Approximate values from a learned model for possibly hypothetical materials (not calculations)

ML-r2SCAN+rVV10 gives the (120) facet of C11H11ClN2O (P21) a surface energy of 0.13 J/m².
ML-r2SCAN predicts that ZnSc2S4 (C2/m) has a formation energy of -1.76 eV per atom.
ML-HSE06 predicts that B4Te4P4Se9S3 (C2/c) has an electronic permittivity of 6.68.
ML-r2SCAN gives Ir and Fe on each other's sites in Y2Ir3Fe5 (Ibam) (charge: 0) an energy to exchange two nearby atoms of 0.24 eV.